Within ML-r2SCAN+rVV10 with HSE06 band edges, a film of Rh(001) on SnO2-ended BaSnO3(001) is found to have an n-SBH of 0.33 eV.

Mg3Al on a-HfSiO4, interfacial oxygen 2 nm⁻² was studied in ML-r²SCAN (remark: a learned potential made the glass), where its unrelaxed work of separation equals 1.78 J m-2.

Within ML-r²SCAN, nickel-tungsten-iridium glass (51 at.% Ni, 35 at.% W and 14 at.% Ir) (remark: a learned potential made the glass) is found to have a formation energy of 0.13 eV atom⁻¹.

Within ML-HSE06 with spin–orbit coupling, CdSe0.375Te0.625/CdTe on GaSb(001) (remark: this method failed a lab check) is found to have a conduction band offset E_c(CdTe) − E_c(CdSe0.375Te0.625) of 0.40 eV.

tetragonal AsGa2S2Zn in I-4m2 was studied in ML-r2SCAN+rVV10, where its predicted bandgap equals 0.00 eV.

NbMn2Co4Bi4 in P4/mmm was studied in ML-GGA-PBEsol, where its G equals 34.2 GPa.

The (231) surface plane of tetragonal IrNi4 in I4/m was studied in ML-r²SCAN, where its workfunction equals 4.77 eV.

Within ML-r2SCAN+rVV10, Fr2KGdI6 in Fm-3m is found to have a predicted bandgap of 2.82 eV.

Within ML-r²SCAN, tetragonal Se2Ta4W in I4/mmm is found to have a ħω_p (r²SCAN) of 3.55 eV.

tetragonal Cl4S2SnZn2 in P42/nmc was studied in ML-HSE, where its predicted bandgap equals 2.69 eV.

Within an ML model of a dielectric-dependent hybrid with spin–orbit coupling, the β-Al0.5In0.25Ga1.25O3/β-Ga0.75Al1.25O3 interface grown on β-Al0.75In0.25GaO3(001) (remark: this method failed a lab check) is found to have a valence band offset E_v(β-Al0.5In0.25Ga1.25O3) − E_v(β-Al1.25Ga0.75O3) of 0.26 eV.

Within ML-r²SCAN, the (10-16) surface plane of trigonal AsBa4CuS3 in P-3m1 is found to have a γ_surf of 0.50 J m-2.

Within ML-r2SCAN+rVV10, quasi-harmonic to first order, Zr5Pd3 in P63/mcm is found to have a r2SCAN-calculated average linear thermal expansivity at T = 300 K of 8.9 ×10⁻⁶ K⁻¹.

Within ML-r²SCAN, monoclinic BiK2O3 in C2/c is found to have a G of 24.3 GPa.

orthorhombic CuO4Y in Imma (300 K) was studied in ML-r2SCAN+rVV10, where its lattice thermal conductivity κ_pure of isotopically pure material equals 9.7 W/(m K).

crystalline Ta3Ni on a-ZrO2 was studied in ML-r²SCAN (remark: a learned potential made the glass; this method failed a lab check), where its metal gate effective work function equals 3.74 eV.

Within ML-r²SCAN, amorphous Al-doped TeO2 (13 cation % Al) (remark: a learned potential made the glass) is found to have a low-frequency dielectric constant of 19.5.

Within ML-HSE, monoclinic Cu2LaS3SeSi in Cm is found to have a high-frequency dielectric constant ε_∞ of 6.79.

2L-TaSe2I2 was studied in ML-r2SCAN+rVV10 (remark: this method failed a lab check), where its separation energy per unit area equals 0.233 J m-2.

ScIr5Ti4 in P4/mmm was studied in ML-r²SCAN, where its G equals 91 GPa.

Within ML-HSE06 with spin–orbit coupling, the Ga0.6875In0.3125Sb/InP0.9375As0.0625 interface grown on InP(001) (remark: this method failed a lab check) is found to have a valence band offset E_v(In0.3125Ga0.6875Sb) − E_v(InAs0.0625P0.9375) of 1.36 eV.

A neutral Pd vacancy in CaNbPd6 in P4/mmm (Pd-rich) was studied in ML-r²SCAN, where its formation energy E_f equals 1.56 eV.

Within ML-r2SCAN+rVV10, monoclinic SSb2Se2 in C2/m is found to have a G of 14.1 GPa.

Within ML-r²SCAN, rhombohedral CaCuRh2 in R3m is found to have a predicted bandgap of 0.00 eV.